Properties predicted by machine learning for known or invented materials.

| Compound | Symmetry | Functional | Cohesive energy with spin-orbit coupling [eV/atom] |
|---|---|---|---|
| Hf2Sn2C | P6_3/mmc | ML-r²SCAN | 5.72 |
| Sr6Y3Ta9Ir2Pt4 | Cmcm | ML-r2SCAN+rVV10 | 5.85 |
| Nb3Rh2Zr3 | Pmmm | ML-r²SCAN | 6.24 |
| Rb3SrAc2O6 | C2/m | ML-r²SCAN | 4.76 |
| Hf3Li5 | Cmcm | ML-r²SCAN | 3.06 |
| ScNiAg3Bi3 | Amm2 | ML-r2SCAN+rVV10 | 3.14 |
| RuRhPdPt | I-4m2 | ML-r²SCAN | 5.11 |
| LaCoIrP2 | I-4m2 | ML-r²SCAN | 5.39 |
| SrLu12CuSe4 | C2/m | ML-r2SCAN+rVV10 | 4.72 |
| Ti6LiTe2 | P-62m | ML-r²SCAN | 4.05 |
| ZnTaAsO6 | P2_12_12 | ML-r²SCAN | 5.29 |
| Sr2Pd3PtSb4 | P-4m2 | ML-r²SCAN | 3.92 |
| Zr4Nb2Ga3N3 | C2/c | ML-r²SCAN | 6.02 |
| CsAu(TeH3) | C2/c | ML-r²SCAN | 2.48 |
| Pt2SnSe3 | P-3m1 | ML-r2SCAN+rVV10 | 4.11 |
| Ir4AgSi4 | P-1 | ML-r²SCAN | 5.75 |